Compound; Symmetry; System; Method; Remark; Result
Ga3AuO6; Pmmn; -; ML-r2SCAN meta-GGA; -; shear modulus 58 GPa
BiGa26N27; Fm-3m; -; ML-r2SCAN meta-GGA; -; formation energy from the elements -0.1 eV/atom
Te3As2P12O9; C222; (010) surface, from the bulk band edges; ML-r2SCAN+rVV10; -; ionization energy 5.6 eV
amorphous Zr0.7Ti0.3O2 on 4H-SiC; -; -; ML-r2SCAN with hybrid band edges; "a learned potential made the glass; this method failed a lab check"; conduction band offset (Zr0.7Ti0.3O2 relative to 4H-SiC) 0.0 eV
amorphous GeSiTe (atomic ratio Ge:Si:Te = 22:7:71); -; -; an ML model of a learned potential; -; mass density 5.1 g/cm3
In2MgNi2; Cmmm; -; ML-r2SCAN meta-GGA; -; K0 88 GPa
LaYRhIr; F-43m; -; ML-r2SCAN meta-GGA; -; formation energy from the elements -0.8 eV/atom
Rb3NaBr4; Cmmm; -; ML-r2SCAN+rVV10; -; hole mass 3 m_e
amorphous Zn81Zr19 oxide; -; -; ML-r2SCAN with HSE06's shift; "a learned potential made the glass; this method failed a lab check"; predicted Tauc optical gap 3.0 eV
LaAl0.75Sc0.25O3/BiInO3 interface (substrate: KTaO3(001)); -; -; an ML model of a dielectric-dependent hybrid + SOC; this method failed a lab check; Ev(LaAl0.75Sc0.25O3) - Ev(BiInO3) -0.9 eV
amorphous C30N39Si31 at 2.550 g/cm³; -; -; ML-r2SCAN meta-GGA; a learned potential made the glass; static dielectric constant 9
Sr5Sn3; I4/mcm; -; ML-r2SCAN+rVV10; -; predicted electronic band gap 0.0 eV
Y2Hf2O5Se2; I4/mmm; -; ML-r2SCAN meta-GGA; -; electronic contribution to the dielectric constant from r2SCAN 5.1
Be2SSe; Pna21; -; ML-r2SCAN meta-GGA; -; electronic contribution to the dielectric constant from r2SCAN 5.3
Y5MnS4; Immm; -; ML-r2SCAN meta-GGA; -; predicted electronic band gap 0.0 eV
NpPoO6Br2; C2/m; -; ML-r2SCAN meta-GGA; -; predicted electronic band gap 1.0 eV
Fe(110) on top of scheelite-type HfGeO4(112); -; -; ML-r2SCAN+rVV10 with HSE06 band edges; -; electron barrier height 2.5 eV
InTaO4; P2/c; indium vacancy hopping, ion charge: 3, path: the easiest; ML-HSE06 on a learned potential's paths; -; migration barrier Em 2.3 eV
B20 PdGa(100)/cubic BaZrO3(100) stack; -; -; ML-r2SCAN+rVV10 with HSE06 band edges; this method failed a lab check; electron barrier height 1.5 eV
AlSr/amorphous Al2O3 interface, with 7 interfacial O atoms per nm²; -; -; ML-r2SCAN meta-GGA; "a learned potential made the glass; this method failed a lab check"; Φm,eff 3.2 eV
Ti4OAs3; Pm-3m; -; ML-r2SCAN meta-GGA; -; mean linear CTE at 300 K 11 10⁻⁶/K
Mg2Au2Sb; Immm; -; ML-r2SCAN+rVV10; -; K0 79 GPa
MgIr2/3C-SiC(001) Schottky contact; -; -; ML-r2SCAN with HSE06 band edges; this method failed a lab check; electron barrier height 0.6 eV
LaInGeS4; P21; at 300 K; ML-r2SCAN meta-GGA; -; isotopically pure lattice thermal conductivity 0.6 W m⁻¹ K⁻¹